Note: every value here is a machine-learned estimate of the named method's result; none was calculated or measured. Some random noise has been added.

For the interface segregation energy for one Te atom in place of a host Ge atom in the interfacial region of Cr/Ge(001) (remark: an idealized interface), the ML-DFT (r2SCAN) value is -2.4 eV.
The value we adopt for the ML-DFT (r2SCAN) interface segregation energy (referenced to the dopant inside the semiconductor, negative if the best interface site attracts it) of a single Bi atom replacing Si at the interface of TiSi on SiGe(001) (remark: an idealized interface) is -1.6 eV.
The ML-hybrid DFT (HSE06) functional places the trap binding energy (last interstitial only, all species neutral, positive if trapped) for an interstitial B atom trapped by a vacancy with three B on neighbouring lattice sites in diamond-cubic Ge (Fd-3m) at 4.5 eV.
Modelling Bi_O-Zr_i in C-type Y2O3 with ML-hybrid DFT (HSE06), one finds that the binding energy (neutral pair from neutral constituents, positive if bound) is about 3.7 eV.
System: a complex of a substitutional Ru impurity and N at an interstitial site in diamond-cubic Ge (Fd-3m, #227); functional: ML-hybrid DFT (HSE06); binding energy of the complex (> 0 is attractive) for neutral pair from neutral constituents: about 1.43 eV.
In the case of one C atom in place of a host Si atom placed at the a-Sn0.6Zn0.4O1.6-on-Si(001) interface (remark: an idealized interface; a learned potential made the glass), the segregation energy per atom (most stable interface position minus a position inside the semiconductor) from ML-DFT (r2SCAN) is -0.81 eV.
Our ML-hybrid DFT (HSE06) estimate of the pair binding energy (> 0 is attractive) for neutral defects for a substitutional calcium impurity complexed with a substitutional nitrogen impurity in diamond cubic silicon is 2.8 eV.
Applied to the TiN(001)/B-terminated MgB2(0001) (aluminium diboride type) junction incorporating 2.0 atoms of C per square nanometre (remark: this method has passed no lab check, and failed one on pairs that react), ML-r2SCAN+rVV10 gives the relaxed separation work (lower of the values for leaving the impurity on the film or on the substrate) as 1.8 J/m².
Using ML-hybrid DFT (HSE06), we find that the capture energy (drop in energy on adding one neutral interstitial to the neutral cluster) for diamond-cubic germanium (Fd-3m) containing the F_i defect attached to a cluster of three Se substituted next to a vacancy is about 2.1 eV.
With ML-r2SCAN+rVV10, the relaxed film-substrate work of separation for Hf-terminated HfB2(0001) (aluminium diboride type) covered first with O at 3.4 atoms per nm² and then with Ru(0001) (remark: this method has passed no lab check, and failed one on pairs that react) is 3.68 J/m².
In this work, the complex binding energy for neutral pair from neutral constituents (energy cost of separating the pair) for N on Te's site next to Pt on Cd's site in zinc-blende CdTe (F-43m) at the ML-hybrid DFT (HSE06) level is 1.4 eV.
The ML-hybrid DFT (HSE06) functional places the pair binding energy (positive if bound) for neutral pair from neutral constituents for an Al–Se defect pair (Al_i–Se_O) in MgO at 0.4 eV.
Method: ML-hybrid DFT (HSE06); property: complex binding energy (energy cost of separating the pair) for neutral pair from neutral constituents; structure: a ruthenium interstitial defect adjacent to a chlorine interstitial defect in aluminium nitride; value: 3.0 eV.
For a system consisting of the Tl(0001)/NbB(111) (CrB type) interface after the addition of F at 7.3 atoms per nm² (remark: this method has passed no lab check, and failed one on pairs that react), the ML-r2SCAN+rVV10 impurity-modified work of separation is 0.95 J/m².
ML-hybrid DFT (HSE06) | the vacancy-centred Mg3V cluster in diamond-cubic Ge (Fd-3m) | total neutral-cluster binding energy | 4.0 eV
Entry for the Pt-Li pair (PtSi–LiGe) in zinc blende SiGe (an ordered alloy): ML-hybrid DFT (HSE06) binding energy (positive if they attract) (between neutral defects) = about 2.6 eV.
Using ML-DFT (r2SCAN), we find that the bulk-to-interface segregation energy for Se on the Si sublattice at the interface between Rh2Si and Si(110) (remark: an idealized interface) is -2.1 eV.
